ML estimates for materials that may not exist (not first-principles results):

[ML-r2SCAN+rVV10] Sr₄Pd intermetallic in No. 65: interband contribution to ε2 at 1.25 eV = 19
[ML-r2SCAN shifted to the HSE06 gap + SOC] Rb2Mg2BiSb in P4mm: ordinary index no at 589 nm (E ⊥ c) = 3.5